A fitted model's guesses for possibly hypothetical materials.

ML-r2SCAN+rVV10 run on film of Bi(0001) on BaF2(111) (fluorite type) (remark: this method failed a lab check) finished: interface separation energy = 0.21 J m⁻²